Estimated by a model fitted to DFT

Crystal, Space group, System, Functional, Remark, Result
ZrN, Fm-3m, "In migration by the vacancy mechanism, rock-salt, on N's site, paired with a vacancy of N", ML-r2SCAN meta-GGA, -, migration barrier 3.79 eV
β-Ga2O3, C2/m, "migration of the P_{O}–V_{O} pair, q = -1", surrogate r2SCAN meta-GGA, -, migration barrier 3.81 eV
rhombohedral LaAlO3, R-3c, "interstitial Mn diffusion, q = 0", surrogate r2SCAN meta-GGA, -, migration barrier 0.96 eV
rock-salt MgO, -, P replacing O next to an interstitial H atom, estimated HSE06 hybrid DFT, -, E_bind (positive = bound) for (P_{O}–H_{i})[1+] from P_{O}[0] + H_{i}[1+] 1.03 eV
cubic diamond (C), -, substitutional Al impurity next to a substitutional I impurity, estimated HSE06 hybrid DFT, -, "E_bind (positive = bound) for n-type limit, E_F = E_c 0.21 eV"
cubic InP, F-43m, Li replacing In next to an interstitial N atom, ML-predicted HSE06 hybrid DFT, shallow levels aren't counted, (1+/0) donor level above the valence band 0.28 eV
monoclinic ZrO2, P2_1/c, Mg replacing Zr next to an interstitial Fe atom, estimated HSE06 hybrid DFT, shallow levels aren't counted, (1-/2-) double acceptor level above the valence band 4.29 eV
Si, Fd-3m, "Zr migration by the interstitial mechanism, diamond-cubic, charge 0", ML-estimated r2SCAN meta-GGA, -, migration barrier 2.19 eV
romarchite (SnO), -, Nb replacing Sn next to an interstitial Be atom, estimated HSE06 hybrid DFT, -, E_bind (positive = bound) for neutral pair from neutral constituents -0.29 eV
zinc-blende AlAs, F-43m, Al monovacancy next to an interstitial H atom, ML-HSE06 hybrid DFT, -, E_bind (positive = bound) for (V_{Al}–H_{i})[1+] from V_{Al}[0] + H_{i}[1+] 1.26 eV
wurtzite BeO, P6_3mc, Mg replacing Be next to an interstitial Na atom, ML-estimated HSE06 hybrid DFT, -, E_bind (positive = bound) for (Mg_{Be}–Na_{i})[1+] from Mg_{Be}[0] + Na_{i}[1+] 0.07 eV
wurtzite GaN, P6_3mc, W replacing Ga next to a Ga monovacancy, ML-HSE06 hybrid DFT, -, E_bind (positive = bound) for (W_{Ga}–V_{Ga})[2-] from W_{Ga}[1+] + V_{Ga}[3-] 2.06 eV
zinc-blende SiGe, F-43m, "Nb on Ge's site next to interstitial H, an ordered alloy", ML-estimated HSE06 hybrid DFT, -, E_bind (positive = bound) for (Nb_{Ge}–H_{i})[2+] from Nb_{Ge}[1+] + H_{i}[1+] 0.09 eV
tetragonal rutile SnO2, -, C replacing O next to Zn replacing Sn, estimated HSE06 hybrid DFT, -, E_bind (positive = bound) for (C_{O}–Zn_{Sn})[0] from C_{O}[2+] + Zn_{Sn}[2-] 2.81 eV
α-Al2O3, R-3c, Ga replacing Al next to an interstitial N atom, estimated HSE06 hybrid DFT, -, E_bind (positive = bound) for neutral pair from neutral constituents 0.05 eV
β-Si3N4, -, I replacing N next to a N self-interstitial, ML-estimated HSE06 hybrid DFT, shallow levels aren't counted, (1+/0) donor level below the conduction band 2.95 eV
monoclinic HfO2, P2_1/c, Ca replacing Hf next to Ca replacing Hf, estimated HSE06 hybrid DFT, shallow levels aren't counted, (0/1-) acceptor level below the conduction band 4.62 eV
bulk 2H-WSe2, P6_3/mmc, "interstitial Zr diffusion, q = +2", surrogate r2SCAN meta-GGA, -, migration barrier 1.74 eV
α-CaF2, -, Ag replacing Ca next to Be replacing Ca, ML-HSE06 hybrid DFT, -, E_bind (positive = bound) for (Ag_{Ca}–Be_{Ca})[1+] from Ag_{Ca}[0] + Be_{Ca}[1+] 0.73 eV
rock-salt TiN, Fm-3m, migration of the Si_{N}–V_{N} pair, estimated r2SCAN meta-GGA, -, migration barrier 4.03 eV
zinc-blende GaP, -, C replacing Ga next to Se replacing P, ML-HSE06 hybrid DFT, -, E_bind (positive = bound) for (C_{Ga}–Se_{P})[0] from C_{Ga}[1-] + Se_{P}[1+] 1.31 eV
rutile GeO2, P42/mnm, K on Ge's site next to Sc on Ge's site, ML-estimated HSE06 hybrid DFT, shallow levels aren't counted, (1-/2-) double acceptor level above the valence band 1.37 eV
h-BN, -, B monovacancy next to an interstitial Cu atom, surrogate HSE06 hybrid DFT, -, E_bind (positive = bound) for neutral pair from neutral constituents 6.87 eV
HfZrO4, Pc, "Zn on Zr's site next to interstitial H, an ordered alloy", estimated HSE06 hybrid DFT, -, "E_bind (positive = bound) for n-type limit, E_F = E_c 0 eV"